ML-r2SCAN on a learned potential's paths gives O migration by the vacancy mechanism in Ba5As4O15 (P-3m1) (charge: -2, path: the easiest) a diffusion barrier of 0.63 eV. ML-HSE06 gives a (111)-oriented surface of monoclinic Al₂V₆MoO₂₁ (C2/c, #15) (from the bulk band edges) an ionization potential (IP) of 9.55 eV. ML-r2SCAN gives CoPtGe4 (R-3m) a plasma frequency ω_p of 5.00 eV. an ML model of a dielectric-dependent hybrid+SOC predicts that the Na₀.₅K₀.₅TaO₃/Sr₀.₅Ca₀.₅Zr₀.₂₅Sn₀.₇₅O₃ interface on Ba₀.₅Ca₀.₅TiO₃(001) (remark: this method failed a lab check) has a conduction band lineup (second layer measured from the first layer) of 1.39 eV. ML-r2SCAN gives strontium dissolved at low concentration in cubic Mn (I4̄3m, #217) a ΔH_sol (elemental solute reference) of 2.50 eV. ML-r2SCAN and r2SCAN+rVV10 predicts that Cs2SiSe3 (C2/m) has a static dielectric constant κ of 6.8. ML-r2SCAN+D3 gives amorphous SbTeSeS (atomic ratio Sb:Te:Se:S = 13:24:51:12) (remark: a learned potential made the glass) a formation energy of 0.00 eV atom⁻¹. ML-r2SCAN+rVV10 predicts that a (110)-oriented surface of tetragonal Zn₂BiSb₃ (P4₁, #76) has a surface formation energy of 0.51 J m⁻². ML-HSE06 predicts that amorphous Si–Ti–La–O–N (31.7 at.% Si, 4.1 at.% Ti, 1.9 at.% La, 38 at.% O and 24.3 at.% N) (remark: a learned potential made the glass) has an estimated energy gap including band tails of 3.17 eV. ML-HSE06 gives a (112̄6)-oriented surface of rhombohedral MgCdMn₂Se₄ (R3̄, #148) (from the bulk band edges) an ionization potential (IP) of 6.35 eV. ML-r2SCAN gives a (001)-oriented surface of monoclinic Na₄CdSi₂Se₆ (C2, #5) a surface formation energy of 0.33 J m⁻². ML-r2SCAN gives amorphous W₁₉.₃Sr₇.₇Mg₃.₇O₆₉.₃ (remark: a learned potential made the glass) a static relative permittivity ε_r of 10.1.